formula & symmetry & theory & electron effective mass m* [m0] \\
\hline
CdMnIn$_2$Cl$_6$ & R$\bar{3}$, #148 & ML-r²SCAN+U+rVV10 & 0.61 \\
RbGaUBr$_6$ & P$\bar{3}$1c, #163 & ML-r²SCAN+U+rVV10 & 32 \\